{"formula": "Ca3P2S8", "sg": "P-3m1", "xc": "ML-r2SCAN+rVV10", "mean electron mass [m_e]": 0.59}
{"formula": "rhombohedral CuRa2O2Br", "sg": "R-3m, No. 166", "xc": "ML-r2SCAN+rVV10", "mean electron mass [m_e]": 0.73}
{"formula": "NTe2", "sg": "P1", "xc": "ML-r2SCAN+rVV10", "mean electron mass [m_e]": 0.34}
{"formula": "BaBe2As2", "sg": "I4/mmm", "xc": "ML-DFT (r2SCAN)", "mean electron mass [m_e]": 0.38}
{"formula": "monoclinic V2Mg3O8", "sg": "C2/m, No. 12", "xc": "ML-DFT (r2SCAN)", "mean electron mass [m_e]": 8.3}
{"formula": "orthorhombic PdLiCs2O2", "sg": "Pnnm, No. 58", "xc": "ML-r2SCAN+rVV10", "mean electron mass [m_e]": 11.7}
{"formula": "Hf(CO3)2", "sg": "P-1", "xc": "ML-r2SCAN+rVV10", "mean electron mass [m_e]": 1.46}
{"formula": "Ba3CaPa2O9", "sg": "P-3m1", "xc": "ML-DFT (r2SCAN)", "mean electron mass [m_e]": 15.4}